Formula	Space group	System	Method	Remark	Ionization energy [eV]
Nb2O8Pu	C2/m, no. 12	(201) facet, from the bulk band edges	ML-DFT-HSE06	-	9.0
BaIO6Y	P312, no. 149	(0001) facet, from the bulk band edges	ML-DFT-HSE06	-	5.5
As2O9Sc4	P1, no. 1	(100) facet, from the bulk band edges	ML-DFT-HSE06	-	6.4
K2O4Ti	C2/c, no. 15	(11-3) facet, from the bulk band edges	ML-DFT-HSE06	-	5.9
lutetium sesquitelluride (Lu2Te3)	C2/m, no. 12	(100) facet, from the bulk band edges	ML-r2SCAN+rVV10	-	5.2
GdK3P2S8	C2/c, no. 15	(010) facet, from the bulk band edges	ML-DFT-HSE06	-	5.1
CoLa2O12Ra2Te2	R-3, no. 148	(0001) facet, from the bulk band edges	ML-r2SCAN+U	-	4.2
Ho2O9W2	P3m1, no. 156	(11-20) facet, from the bulk band edges	ML-DFT-HSE06	4f levels left out	7.7